Estimated by a model fitted to DFT

With surrogate r²SCAN+rVV10, we obtain for a Fm-3m BaTe (100)/P4/nmm Bi2OS2 (001) stack a work of separation of 0.4 J/m².
With surrogate r²SCAN+rVV10, we obtain for a Pm-3m CoGa (110)/Fm-3m CaSe (100) stack (remark: this method failed a lab check: work of separation) a work of separation of 0.8 J/m².
Calculations on a Fm-3m Cu (111)/P42/mnm GeO2 (101) stack with surrogate r²SCAN+rVV10 (remark: this method failed a lab check: work of separation) yield a work of separation of 1.5 J/m².
Calculations on a Fm-3m Al (100)/P21/c LaTaO4 (001) stack with surrogate r²SCAN+rVV10 (remark: this method failed a lab check: work of separation) yield a work of separation of 0.8 J/m².
With surrogate r²SCAN+rVV10, we obtain for P63/mmc Zn(0001) on Pm-3m YMg(100) a work of separation of 2.3 J/m².
With surrogate r²SCAN+rVV10, we obtain for P6/mmm ThNi2(10-11) on R-3m Ba2NF(0001) (remark: this method failed a lab check: work of separation) a work of separation of 1.1 J/m².
Calculations on a Pm-3n V3Si (110)/P-4m2 InGaSb2 (001) [zincblende (100)] stack with surrogate r²SCAN+rVV10 (remark: this method failed a lab check: work of separation) yield a work of separation of 3 J/m².
With surrogate r²SCAN+rVV10, we obtain for a R-3m NaInS2 (10-14)/F-43m ZnS (110) stack a work of separation of 0.6 J/m².
Calculations on a Fm-3m PbTe (100)/I4/mmm Ca4Bi2O (001) stack with surrogate r²SCAN+rVV10 yield a work of separation of 0.9 J/m².
With surrogate r²SCAN+rVV10, we obtain for a P-3m1 Ta2C (01-11)/Fm-3m Pd (110) stack a work of separation of 4.4 J/m².
With surrogate r²SCAN+rVV10, we obtain for an Au (111)/KCl (110) (rock salt type) stack (remark: this method failed a lab check: a work of adhesion's change between two substrates) a work of separation of 0.4 J/m².
With surrogate r²SCAN+rVV10, we obtain for a P21212 Pd7Se4 (100)/Pnma CaTiO3 (010) stack (remark: this method failed a lab check: work of separation) a work of separation of 1.1 J/m².
Calculations on a Pnma Ir2Si (001)/Pnma BaCu2S2 (100) stack with surrogate r²SCAN+rVV10 (remark: this method failed a lab check: work of separation) yield a work of separation of 2.3 J/m².
Calculations on a Fm-3m ThN (100)/P4/mbm Hf3Si2 (100) stack with surrogate r²SCAN+rVV10 yield a work of separation of 3 J/m².
Calculations on an I41md TaAs (001)/P63mc InN (10-10) stack with surrogate r²SCAN+rVV10 (remark: this method failed a lab check: work of separation) yield a work of separation of 2.8 J/m².
Calculations on a Ba (110)/In2O3 (01−12) (corundum structure) stack with surrogate r²SCAN+rVV10 (remark: this method failed a lab check: a work of adhesion's change between two substrates) yield a work of separation of 2.6 J/m².
Calculations on an Im-3m Mo (111)/Cmcm Nb2B3 (111) stack with surrogate r²SCAN+rVV10 yield a work of separation of 4 J/m².
Calculations on a P-6m2 TaN (11-20)/Pm-3m SmRh (111) stack with surrogate r²SCAN+rVV10 yield a work of separation of 3.7 J/m².
With surrogate r²SCAN+rVV10, we obtain for Fm-3m SnF3(100) on F-43m LiAlSi(100) a work of separation of 2.2 J/m².
With surrogate r²SCAN+rVV10, we obtain for a Pnma SrCaGe (001)/Pnnm FeP2 (001) stack a work of separation of 1.9 J/m².
With surrogate r²SCAN+rVV10, we obtain for a Pbam Y4C5 (110)/P63/mmc Zr (0001) stack a work of separation of 2.9 J/m².
With surrogate r²SCAN+rVV10, we obtain for Pm-3m RuAl(110) on Pm-3m CoAl(110) a work of separation of 4.2 J/m².
Calculations on an Im-3m Nb (100)/Pnma Ca2Si (100) stack with surrogate r²SCAN+rVV10 (remark: this method failed a lab check: work of separation) yield a work of separation of 1.8 J/m².
With surrogate r²SCAN+rVV10, we obtain for a Cmcm LaRh (010)/P6322 Ni3N (0001) stack a work of separation of 2.9 J/m².
With surrogate r²SCAN+rVV10, we obtain for a P6/mmm BaAg5 (11-21)/P3221 SiO2 (10-10) stack (remark: this method failed a lab check: work of separation) a work of separation of 2.1 J/m².
With surrogate r²SCAN+rVV10, we obtain for a C2/m Sr2Ru3O10 (100)/Pm-3m HfIr3 (111) stack a work of separation of 2.3 J/m².
With surrogate r²SCAN+rVV10, we obtain for Pbam Bi2Al4O9(001) on I4/mmm SrO2(001) a work of separation of 0.5 J/m².
With surrogate r²SCAN+rVV10, we obtain for a Fm-3m Pb (100)/Pm-3m Pd3Sn (110) stack a work of separation of 2.4 J/m².
Calculations on a Pnma PdGe (101)/Pm-3m RuAl (111) stack with surrogate r²SCAN+rVV10 yield a work of separation of 4.2 J/m².
Calculations on a Pm-3m HoHg (110)/Pnma TiB (001) stack with surrogate r²SCAN+rVV10 yield a work of separation of 3 J/m².
With surrogate r²SCAN+rVV10, we obtain for a Pm-3n Mo3Ga (110)/P4/mmm Ba2Nb5O9 (001) stack a work of separation of 2.5 J/m².
With surrogate r²SCAN+rVV10, we obtain for a Fm-3m DyH2 (111)/C2/m MnPS3 (001) stack (remark: this method failed a lab check: work of separation) a work of separation of 1.2 J/m².